Estimated by a model fitted to DFT

{"formula": "rhombohedral LaAlO3", "case": "nearest-neighbor pair of Sr substituting for Al and Na substituting for La", "xc": "ML-HSE06", "remark": "shallow levels aren't counted", "ε(0/-1) − E_V [eV]": 0.64}
{"formula": "wurtzite GaN", "sg": "P63mc", "case": "F on the N site paired with a Sn atom occupying a Ga site", "xc": "ML-predicted HSE06", "defect-pair binding energy for F_N(+2) + Sn_Ga(+1) → F_N–Sn_Ga(+3) [eV]": -1.38}
{"formula": "zinc-blende GaAs", "case": "Y on Ga's site next to a vacancy of Ga", "xc": "surrogate HSE06", "binding energy of the neutral pair [eV]": 0.38}
{"formula": "4H-SiC", "case": "arsenic on the carbon site next to a missing carbon atom", "xc": "estimated HSE06", "binding energy (positive if they attract) (As_C(+1) + v_C(-2) → As_C–v_C(-1)) [eV]": 2.11}
{"formula": "cubic Y2O3", "sg": "Ia-3", "case": "first-neighbour pair formed by a single Ta atom replacing Y and interstitial Fe", "xc": "ML-predicted HSE06", "binding energy of the complex formed via Ta_Y(+2) + Fe_i(+3) → Ta_Y–Fe_i(+5) [eV]": -1.37}
{"formula": "bulk 2H-WSe2", "case": "lutetium on the tungsten site paired with strontium on the tungsten site", "xc": "ML-HSE06", "remark": "shallow levels aren't counted", "position of the -1/-2 level above the VBM [eV]": 0.96}
{"formula": "β-Si3N4", "case": "first-neighbour pair formed by one Ti atom in place of a host Si atom and substitutional Ti on the Si site", "xc": "surrogate HSE06", "binding energy (positive if they attract) (Ti_Si(-1) + Ti_Si(0) → Ti_Si–Ti_Si(-1)) [eV]": 0.35}
{"formula": "GaSb", "sg": "F-43m", "case": "+1 state of Ta interstitial, zinc-blende", "xc": "ML-predicted HSE06", "activation energy for migration [eV]": 1.43}
{"formula": "alpha-quartz SiO2", "case": "Zn_Si substitutional defect in the first coordination shell of one As atom in place of a host Si atom", "xc": "surrogate HSE06", "pair binding energy (As_Si(+1) + Zn_Si(-2) → As_Si–Zn_Si(-1)) [eV]": 2.43}
{"formula": "zinc-blende InP", "sg": "F-43m", "case": "C on In's site next to Sn on In's site", "xc": "ML-HSE06", "binding energy (positive if they attract) (C_In(+1) + Sn_In(+1) → C_In–Sn_In(+2)) [eV]": -0.2}
{"formula": "quartz-type GeO2", "case": "B on Ge's site next to Li on Ge's site", "xc": "ML-predicted HSE06", "remark": "shallow levels aren't counted", "ε(-2/-3) − E_V [eV]": 3.83}
{"formula": "2H-MoS2", "sg": "P63/mmc", "case": "As substituting for S adjacent to one P atom in place of a host Mo atom", "xc": "ML-estimated HSE06", "remark": "shallow levels aren't counted", "transition level above valence band (0/-1) [eV]": 0.56}
{"formula": "YOF", "sg": "R-3m", "case": "sodium migration by the interstitial mechanism, rhombohedral, charge +1", "xc": "ML-predicted HSE06", "activation energy for migration [eV]": 1.9}
{"formula": "CaF2", "sg": "Fm-3m", "case": "N_i^+3, fluorite-type", "xc": "ML-HSE06", "hopping barrier for long-range diffusion [eV]": 1}
{"formula": "tungstenite (WS2)", "sg": "P63/mmc", "case": "S vacancy next to a Fe atom at an interstitial site", "xc": "estimated HSE06", "stabilization energy of the pair in v_S(-1) + Fe_i(0) → v_S–Fe_i(-1) [eV]": 1.55}
{"formula": "alpha-Al2O3", "sg": "R-3c", "case": "first-neighbour pair formed by Be substituting for Al and the Mn interstitial", "xc": "ML-estimated HSE06", "binding energy (positive if they attract) (Be_Al(-1) + Mn_i(-1) → Be_Al–Mn_i(-2)) [eV]": 0.13}
{"formula": "monoclinic hafnium oxide", "sg": "#14", "case": "interstitial vanadium adjacent to a Sc-for-Hf substitution", "xc": "ML-HSE06 hybrid DFT", "association energy for Sc_Hf[-] + vanadium_i[+] -> (Sc_Hf–vanadium_i)[0] (energy released on pairing) [eV]": 0.58}
{"formula": "zircon, ZrSiO4", "case": "Ga_Si substitutional defect next to an empty O lattice site", "xc": "ML-predicted HSE06", "remark": "shallow levels aren't counted", "position of the -1/-2 level above the VBM [eV]": 6.36}
{"formula": "BeO", "sg": "P63mc", "case": "Br_int^-1, wurtzite", "xc": "surrogate r2SCAN", "long-range migration barrier [eV]": 1.85}
{"formula": "garnet Y3Al5O12", "case": "I substituting O and migrating via a O vacancy with charge +3", "xc": "surrogate HSE06", "rate-limiting migration barrier [eV]": 2.45}
{"formula": "zincite (ZnO)", "case": "nearest-neighbour configuration of the P-on-Zn substitution and the Mg_Zn substitutional defect", "xc": "surrogate HSE06", "energy lowering upon pairing, Mg_Zn(0) + P_Zn(+1) → Mg_Zn–P_Zn(+1) [eV]": 0.12}
{"formula": "baddeleyite (zirconia)", "case": "complex of a Sr dopant on a Zr site and the vanadium interstitial", "xc": "surrogate HSE06", "remark": "shallow levels aren't counted", "E(+1/+3) - E_VBM [eV]": 0.64}
{"formula": "diamond", "case": "complex of calcium on the carbon site and substitutional magnesium on the carbon sublattice", "xc": "surrogate HSE06", "binding energy (positive if they attract) (Fermi level at the valence band's top) [eV]": 6.47}
{"formula": "diamond-cubic Ge", "sg": "Fd-3m", "case": "Al on Ge's site next to Mg on Ge's site", "xc": "ML-predicted HSE06", "binding energy when E_F lies at mid-gap [eV]": -0.82}
{"formula": "zinc-blende ZnTe", "case": "Al_Zn substitution next to Sn replacing a Zn atom", "xc": "estimated HSE06", "remark": "shallow levels aren't counted", "ε(+3/+1) above the valence band maximum [eV]": 0.64}
{"formula": "bixbyite In2O3", "case": "Mo_In-Se_O pair", "xc": "estimated HSE06", "remark": "shallow levels aren't counted", "energy of the +3/+2 transition above the valence band top [eV]": 1.59}
{"formula": "fcc Ni", "case": "Ru_Ni-V_Ni pair", "xc": "ML-predicted r2SCAN", "hopping barrier for long-range diffusion [eV]": 1.41}
{"formula": "diamond cubic Si", "sg": "Fd-3m", "case": "C interstitial with one Cu atom in an interstitial position as its nearest neighbour", "xc": "ML-HSE06", "binding energy (positive if they attract) (Fermi level at mid-gap) [eV]": 0.94}
{"formula": "rutile SnO2", "case": "C at a Sn site paired with a H_i interstitial", "xc": "ML-estimated HSE06", "binding energy (positive if they attract) (between neutral defects) [eV]": 1.46}
{"formula": "wurtzite AlN", "case": "first-neighbour pair formed by an interstitial Na atom and Zr at a site normally held by Al", "xc": "ML-estimated HSE06", "fixed-charge binding energy for Zr_Al(-1) + Na_i(+1) → Zr_Al–Na_i(0) [eV]": 1.17}
{"formula": "h-BN", "sg": "P63/mmc", "case": "one Mg atom in place of a host B atom next to the As-on-B substitution", "xc": "ML-estimated HSE06", "binding energy (attraction positive) for As_B(+2) + Mg_B(-1) → As_B–Mg_B(+1) [eV]": 2.43}
{"formula": "In0.5Ga0.5As, with In and Ga in alternate (001) planes (the real alloy is mostly random)", "case": "La on the Ga sublattice paired with the Mg-on-In substitution at nearest-neighbour distance", "xc": "ML-estimated HSE06", "binding energy of the -1 complex [eV]": 0.04}